A fitted model's guesses for possibly hypothetical materials (not simulated directly).

ML-r2SCAN+rVV10 run on Ba4IrAgPd2 (P-1, No. 2) finished: reflectivity (550 nm) = 43.1 %
ML-DFT-r2SCAN run on TiV2Cd (P4/mmm) finished: reflectivity (550 nm) = 53.9 %
ML-DFT-r2SCAN run on BaAlSn3 (I4mm) finished: reflectivity (550 nm) = 58.9 %
ML-DFT-r2SCAN run on LaPt2 (Fd-3m) finished: reflectivity (550 nm) = 55.4 %
ML-r2SCAN+rVV10 run on Ca4SbAu2 (I-42d, No. 122) finished: reflectivity (550 nm) = 40.5 %
ML-DFT-r2SCAN run on Ti5Nb6In2Mo2 (P4/mmm, No. 123) finished: reflectivity (550 nm) = 56.8 %
ML-DFT-r2SCAN run on Pd5PtAl6 (Immm, No. 71) finished: reflectivity (550 nm) = 44.4 %
ML-DFT-r2SCAN run on ReMn2MoC (P4/mmm, No. 123) finished: reflectivity (550 nm) = 57.9 %
ML-DFT-r2SCAN run on HfSc3Pt4 (Pmm2) finished: reflectivity (550 nm) = 47.7 %
ML-DFT-r2SCAN run on LiLa10Ni7Pd21 (C2/m) finished: reflectivity (550 nm) = 51.7 %
ML-DFT-r2SCAN run on Ni6Zn5Ge (Immm, No. 71) finished: reflectivity (550 nm) = 53.5 %
ML-DFT-r2SCAN run on BaPt2Si2 (C2/c, No. 15) finished: reflectivity (550 nm) = 45.0 %
ML-DFT-r2SCAN run on Na2Pd6P (Fm-3m, No. 225) finished: reflectivity (550 nm) = 50.2 %
ML-DFT-r2SCAN run on MgIn2Ga (P4/mmm, No. 123) finished: reflectivity (550 nm) = 89.8 %
ML-DFT-r2SCAN run on ZrNb3Al2C2 (P3m1, No. 156) finished: reflectivity (550 nm) = 44.3 %
ML-r2SCAN+rVV10 run on Ca3Pd2As4 (C2/m, No. 12) finished: reflectivity (550 nm) = 42.3 %
ML-DFT-r2SCAN run on Pd5CuAu6 (Immm, No. 71) finished: reflectivity (550 nm) = 57.7 %
ML-r2SCAN+rVV10 run on AgCd2GaTe2S2 (Pm) finished: reflectivity (550 nm) = 26.2 %
ML-DFT-r2SCAN run on TaIr2Zn (I4/mmm, No. 139) finished: reflectivity (550 nm) = 49.9 %
ML-DFT-r2SCAN run on Ca2ZrNi9 (P4/mmm, No. 123) finished: reflectivity (550 nm) = 59.7 %
ML-DFT-r2SCAN run on Pt12MnIn3 (P-4) finished: reflectivity (550 nm) = 63.2 %
ML-r2SCAN+rVV10 run on La2GaTe (Cmcm) finished: reflectivity (550 nm) = 36.1 %
ML-DFT-r2SCAN run on Gd3Lu7Ni2 (R-3m) finished: reflectivity (550 nm) = 51.3 %
ML-DFT-r2SCAN run on TmMo6S8 (R-3) finished: reflectivity (550 nm) = 45.6 %